Estimated by a model fitted to DFT

Formula & Symmetry & System & Functional & Result \\
\hline
InP & F-43m & Mn on In moving with a neighbouring V_In in charge state +1, zinc-blende & surrogate HSE06 & migration barrier 2.09 eV \\
ZnSe & - & C on the Se site paired with a Se vacancy in charge state -2, zinc-blende & surrogate HSE06 & migration enthalpy 2.36 eV \\
zinc-blende ZnTe & - & Sn_Zn–V_Zn complex with charge -2 & surrogate HSE06 & energy barrier for diffusion (excluding formation) 1.49 eV \\
SiC & P63mc & Ta migration by the interstitial mechanism, 4H, charge +1 & ML-r2SCAN & migration energy 2.2 eV \\
SrTiO3 & I4/mcm & Lu migration by the interstitial mechanism, tetragonal, charge +3 & ML-estimated r2SCAN & migration barrier 1.97 eV \\
HfZrO4 & Pc & Sc_int in charge state +3, ordered ferroelectric & ML-estimated r2SCAN & energy barrier for diffusion (excluding formation) 2.38 eV \\
Ge & Fd-3m & vacancy-mediated Cd diffusion, diamond-cubic, on Ge's site, paired with a vacancy of Ge, charge -2 & ML-estimated HSE06 & kinetic barrier to long-range diffusion 1.33 eV \\
Si3N4 & P63/m & interstitially diffusing S in charge state +2, β-phase & surrogate r2SCAN & migration barrier 0.66 eV \\